{"formula": "Zn₄O(AsO₄)₂", "sg": "P2₁/c", "case": "Zn antisite on the As site (Zn_As)", "xc": "ML-r2SCAN with HSE06 band edges", "remark": "further charges may be stable", "transition level above valence band (+1/0) [eV]": 0.70}
{"formula": "TaMoN on Cd2SeTe(001)", "xc": "ML-r2SCAN with HSE06 band edges", "remark": "this method failed a lab check", "electron barrier [eV]": 0.02}
{"formula": "amorphous Sb17Se49Te34", "xc": "ML-r2SCAN with HSE06's shift", "remark": "a learned potential made the glass; this method failed a lab check", "estimated Tauc gap [eV]": 0.78}
{"formula": "KAlGeO₄", "sg": "P6₃", "case": "temperature: 300", "xc": "ML-r²SCAN", "mean lattice thermal conductivity with one isotope of each element at 300 K by the Boltzmann equation in r2SCAN [W/(m K)]": 1.33}
{"formula": "I4/mmm Cs2HgO2(101) on Fddd Sc2S3(001)", "xc": "ML-r2SCAN+rVV10 with HSE06 band edges", "valence offset (film less substrate) [eV]": -1.02}
{"formula": "amorphous Al72Si19La9 oxide", "xc": "ML-r2SCAN+rVV10", "remark": "a learned potential made the glass", "density [g/cm³]": 3.38}
{"formula": "manganese gallium oxide (Mn₂GaO₄)", "sg": "P4₁22", "case": "at T = 300 K", "xc": "ML-r2SCAN+U", "isotopically pure lattice thermal conductivity [W/(m K)]": 13.2}
{"formula": "amorphous tin indium zinc oxide (In/(Sn+In+Zn) = 0.11, Zn/(Sn+In+Zn) = 0.08)", "xc": "ML-r2SCAN+rVV10", "remark": "a learned potential made the glass", "formation energy [eV/atom]": -1.73}
{"formula": "crystalline Ca on amorphous Al2O3 with 2 O/nm² between them", "xc": "ML-r²SCAN", "remark": "a learned potential made the glass; this method failed a lab check", "effective work function [eV]": 3.15}
{"formula": "amorphous Hf54Ga31Sc15 oxynitride with 19% N", "xc": "ML-r2SCAN+rVV10", "remark": "a learned potential made the glass", "formation energy [eV/atom]": -2.89}
{"formula": "CoRuIr2", "sg": "P4/mmm", "xc": "ML-r²SCAN", "estimated band gap [eV]": 0.00}
{"formula": "rhombohedral RbNdSe₂(101̄1)/monoclinic YTaO₄(001) interface", "xc": "ML-r2SCAN+rVV10", "remark": "this method failed a lab check", "work of separation [J/m²]": 0.57}